Note: every value here is a machine-learned estimate of the named method's result; none was calculated or measured. Some random noise has been added.

The predicted work of separation for the CuZn (110)/Zr-terminated 211 MAX-type zirconium tin carbide (0001) junction incorporating boron at a coverage of 1/4 ML (remark: this method has passed no lab check, and failed one on pairs that react), using ML-estimated r²SCAN+rVV10, is 4.2 J m-2.
Applied to indium (101) bonded to zircon-type scandium phosphate (100) with phosphorus at 0.38 monolayer coverage in between (remark: this method failed a lab check: a work of adhesion's change between two substrates), ML-estimated r²SCAN+rVV10 gives the interfacial work of separation (both surfaces relaxed, impurity retained by the one that binds it more strongly) as about 0.40 J m-2.
Evaluating the solute segregation energy (energy with the dopant at its preferred interface site less that with it in the semiconductor) for selenium occupying one Si site at an interface site in the niobium monoboride/silicon (001) stack (remark: an idealized interface) with ML-estimated DFT (r2SCAN) gives -1.38 eV.
[ML-estimated DFT (r2SCAN)] The interfacial work of separation (both surfaces relaxed, impurity retained by the one that binds it more strongly) for silver (111) in contact with Al-terminated 211 MAX-type Ti<sub>2</sub>AlC (0001) across an interface containing fluorine at 3.1 atoms per nm² (remark: not checked against measurements) is 1.57 J m-2.
For lithium at an interstitial site at an interface site in the yttrium/silicon (110) stack (remark: an idealized interface), ML-estimated DFT (r2SCAN) gives the segregation energy (minimum dopant energy over interface sites minus its energy within the semiconductor) as -1.0 eV.
[ML-estimated r²SCAN+rVV10] The film-substrate work of separation (including relaxation, with the impurity remaining on the surface where it is more stable) for indium (101)/silicon carbide (11-20) (4H type) with carbon at an areal density of 4.7 nm^-2 between film and substrate (remark: this method failed its lab check) is about 1.5 J m-2.
This section concerns the Hf<sub>2</sub>Ga<sub>3</sub> (relaxed from COD 1522706)/silicon (110) interface with the N_Si substitutional defect (remark: an idealized interface), whose bulk-to-interface transfer energy (dopant energy at the best interface site minus that in the semiconductor) in ML-estimated DFT (r2SCAN) is about -3.50 eV.
The ML-estimated hybrid DFT (HSE06) data give the binding energy for neutral pair from neutral constituents (energy released on pairing) for a B_{In}-Cu_{i} pair in InP as 0.21 eV.
For reference, the ML-estimated hybrid DFT (HSE06) capture energy (drop in energy on adding one neutral interstitial to the neutral cluster) for a monovacancy with one S substituted in its first shell in diamond-cubic Ge (Fd-3m) with the Au_i defect attached is 4.3 eV.
Going by ML-estimated DFT (r2SCAN), the interfacial segregation energy (energy at the preferred interface site, taking the semiconductor interior as zero) for a single boron atom replacing Si at the plane of contact between V<sub>3</sub>Ge (relaxed from COD 1538974) and SiGe (110) (remark: an idealized interface) should be -0.6 eV.
[ML-estimated DFT (r2SCAN)] The segregation energy for an interstitial hydrogen atom at the interface that silicon (111) forms with lutetium (remark: an idealized interface) is -1.5 eV.
With the ML-estimated DFT (r2SCAN) functional, the energy of segregation (dopant at the optimal interface site minus dopant in the semiconductor) for one vanadium atom in an interstitial position at the interface of SiGe (110) with an overlayer of dinickel silicide (remark: an idealized interface) works out to -2.1 eV.
ML-estimated hybrid DFT (HSE06) predicts the binding energy (positive if they attract) (between neutral defects) for a substitutional Mg impurity adjacent to a substitutional As impurity (Mg_{Ge}–As_{Ge}) in diamond-cubic germanium to be 2.1 eV.
At the ML-estimated hybrid DFT (HSE06) level, the overall binding energy for a monovacancy with two P and one S substituted in its first shell in diamond cubic elemental silicon (No. 227) (remark: all defects neutral) is 5.95 eV.
